Machine-learning estimates, not calculations

Q: What does surrogate r2SCAN+rVV10 give for a cubic ZnS(110)/cubic CsBr(110) stack?
A: The work of separation (WoS) is 0.29 J m-2.

Q: What does surrogate r2SCAN+rVV10 give for a C40 NbGe$_2$(10$\bar{1}$0)/L10 NbIr(101) stack?
A: The work of separation (WoS) is 3.55 J m-2.

Task: estimate the surrogate r2SCAN+rVV10 result for I41md TaAs(103) on P42/mnm SnO2(110) (remark: this method failed a lab check: work of separation).
Answer: work of separation (WoS) 1.04 J m-2

Q: What does surrogate r2SCAN+rVV10 give for a rhombohedral GeTe(11$\bar{2}$0)/orthorhombic Rb$_2$PtS$_2$(011) stack?
A: The work of separation (WoS) is 0.35 J m-2.

Q: What does surrogate r2SCAN+rVV10 give for a tetragonal FePt(001)/orthorhombic Bi$_2$S$_3$(100) stack (remark: this method failed a lab check: work of separation)?
A: The work of separation (WoS) is 2.14 J m-2.

Task: estimate the surrogate r2SCAN+rVV10 result for a 1T'-MoTe$_2$(001)/trigonal BeF$_2$(01$\bar{1}$1) stack (remark: this method failed a lab check: work of separation).
Answer: work of separation (WoS) 0.23 J m-2

Q: What does surrogate r2SCAN+rVV10 give for a tetragonal NbPd$_3$(101)/orthorhombic HfSi$_2$(001) stack?
A: The work of separation (WoS) is 3.82 J m-2.

Task: estimate the surrogate r2SCAN+rVV10 result for a cubic YB$_6$(111)/cubic NdB$_6$(111) stack.
Answer: work of separation (WoS) 2.96 J m-2

Task: estimate the surrogate r2SCAN+rVV10 result for a hexagonal WN(10$\bar{1}$0)/orthorhombic PtGe(101) stack.
Answer: work of separation (WoS) 1.11 J m-2

Q: What does surrogate r2SCAN+rVV10 give for a cubic NiAl(111)/rhombohedral InSe(0001) stack (remark: this method failed a lab check: work of separation)?
A: The work of separation (WoS) is 1.3 J m-2.

Task: estimate the surrogate r2SCAN+rVV10 result for Pm-3m TmTl(100) on Pnma GeS(100) (remark: this method failed a lab check: work of separation).
Answer: work of separation (WoS) 2.35 J m-2

Q: What does surrogate r2SCAN+rVV10 give for a hcp Lu(10$\bar{1}$1)/hexagonal Ti$_2$GaC(0001) stack?
A: The work of separation (WoS) is 3.17 J m-2.